Machine-learning estimates, not calculations

| compound | space group | system | method | result |
|---|---|---|---|---|
| wurtzite GaN | P63mc | Hf_Ga-Ga_i complex | ML-predicted HSE06 | defect-pair binding energy for Hf_Ga(+1) + Ga_i(+1) → Hf_Ga–Ga_i(+2) -0.09 eV |
| InGaZnO4 | P2/m | Ge on Ga's site next to interstitial Be, an ordered alloy | estimated HSE06 | binding energy when E_F lies at the valence band's top -0.73 eV |
| CaF2 | Fm-3m | Hf on Ca's site next to interstitial Cr | ML-HSE06 | binding energy of the complex formed via Hf_Ca(0) + Cr_i(0) → Hf_Ca–Cr_i(0) 1.05 eV |
| HfZrO4 | Pc | Ga substituting for Zr paired with an O atom at an interstitial site, an ordered alloy | surrogate HSE06 | fixed-charge binding energy for Ga_Zr(0) + O_i(+2) → Ga_Zr–O_i(+2) 0.92 eV |
| diamond cubic Si | Fd-3m | Ni interstitial beside interstitial N | surrogate HSE06 | binding energy for E_F pinned at the valence band's top 0.76 eV |
| diamond (C) | - | substitutional vanadium atom next to a single vacancy | surrogate DFT-HSE06 | pairing energy (p-type limit, EF = Ev, positive if bound) 5.56 eV |
| quartz-type GeO2 | - | interstitial K next to interstitial Na | estimated HSE06 | binding energy (positive if they attract) (K_i(+1) + Na_i(+1) → K_i–Na_i(+2)) -0.51 eV |
| cubic Sc2O3 | Ia-3 | Ti incorporated on the Sc sublattice complexed with an interstitial vanadium atom | ML-predicted HSE06 hybrid DFT | Eb (> 0 is attractive) for neutral pair from neutral constituents 0.88 eV |
| orthorhombic Si2N2O | - | single Te atom replacing N immediately neighbouring the Li_Si substitutional defect | ML-predicted HSE06 | binding energy (attraction positive) for Li_Si(-1) + Te_N(+1) → Li_Si–Te_N(0) 3.81 eV |
| wurtzite AlN | - | complex of Fe at an interstitial site and a single B atom replacing Al at nearest-neighbour separation | ML-predicted HSE06 | binding energy for all-neutral constituents 0.8 eV |
| 4H-SiC | - | complex of Cu at an interstitial site and substitutional P on the C site at nearest-neighbour separation | surrogate HSE06 | energy released by the reaction P_C(+1) + Cu_i(+1) → P_C–Cu_i(+2) -0.32 eV |
| α-quartz SiO2 | - | Mg on Si's site next to interstitial Si | surrogate HSE06 | binding energy for Mg_Si(-2) + Si_i(+2) → Mg_Si–Si_i(0) 4.65 eV |
| 2H-WSe2 | P63/mmc | Sr on W's site next to Ta on W's site | ML-estimated HSE06 | pair binding energy (Sr_W(-2) + Ta_W(-1) → Sr_W–Ta_W(-3)) -0.81 eV |
| monoclinic Ga2O3 | - | Cl on the O site next to a Ni_i interstitial | ML-predicted HSE06 | pair binding energy at total charge +1 0.08 eV |
| B1 MgO | - | nearest-neighbor pair of interstitial H and substitutional S on the O sublattice | surrogate HSE06 | binding energy (positive if they attract) (S_O(+2) + H_i(+1) → S_O–H_i(+3)) -0.33 eV |
| cuprite Cu2O | - | Ba_Cu-V_Cu complex | ML-predicted HSE06 | Fermi-level-dependent binding energy at mid-gap 1.28 eV |
| CuAu-I ordered InGaAs2 | P-4m2 | nearest-neighbor pair of Ti at a Ga site and Cl replacing an As atom, an ordered alloy | ML-predicted HSE06 | fixed-charge binding energy for Cl_As(0) + Ti_Ga(+1) → Cl_As–Ti_Ga(+1) 0.41 eV |
| rhombohedral LaAlO3 | - | B on Al's site next to Sn on La's site | ML-HSE06 | complex binding energy, B_Al(+1) + Sn_La(+1) → B_Al–Sn_La(+2) 0.23 eV |
| monoclinic HfO2 | - | interstitial H next to interstitial Li | ML-predicted HSE06 | binding energy (positive if they attract) (between neutral defects) 3.36 eV |
| monoclinic ZrO2 | P21/c | Si_Zr-Ni_i pair | surrogate HSE06 | binding energy (Fermi level at the conduction band's bottom) 1.02 eV |
| bixbyite In2O3 | - | Li_i defect next to Sc occupying one In site | surrogate HSE06 | pair binding energy at total charge +1 0.1 eV |
| ZnTe | F-43m | 1NN complex of P occupying one Te site with F at an interstitial site | ML-estimated HSE06 | binding energy of the 0 complex 0.94 eV |
| zinc-blende SiGe | F-43m | Au on Ge's site next to P on Ge's site, an ordered alloy | ML-estimated HSE06 | energy released by the reaction Au_Ge(-1) + P_Ge(+1) → Au_Ge–P_Ge(0) 0.55 eV |
| zircon-type ZrSiO4 | - | first-neighbour pair formed by substitutional Fe on the Si site and Ge substituting for Si | ML-predicted HSE06 | pair binding energy at total charge +1 0.07 eV |